crystal & method & density [g/cm³] \\
\hline
amorphous Al0.58Si0.42O1.244N0.311 & an ML model of a learned potential & 2.76 \\
amorphous Ge24Sb13Te21Se42 & an ML model of a learned potential & 4.83 \\